Estimates from a network trained on simulations for known or invented materials:

[ML-r²SCAN shifted to the HSE06 gap + spin-orbit coupling] monoclinic Bi6SrO7(VO4)2 in C2, No. 5: V-number = 17.7
[ML-r²SCAN+rVV10 shifted to the HSE06 gap] tetragonal K5H2F3 in I-4, No. 82: V-number = 35.8
[ML-r²SCAN shifted to the HSE06 gap] monoclinic AuSb(NO4)2 in C2/m, No. 12: V-number = 19.1
[ML-r²SCAN shifted to the HSE06 gap + spin-orbit coupling] Fr2NaGdF6 in Fm-3m: V-number = 99